Surrogate-model predictions

With ML-estimated r²SCAN+rVV10, we obtain for ZrN(001) (rock salt type) with a NiAl(110) overlayer (remark: this method has passed no lab check, and failed one on pairs that react) a work of separation of 2.4 J/m².
With ML-estimated r²SCAN+rVV10, we obtain for tetragonal NbRu(111) deposited on orthorhombic CsCuO(110) (remark: this method failed a lab check: work of separation) a work of separation of 0.6 J/m².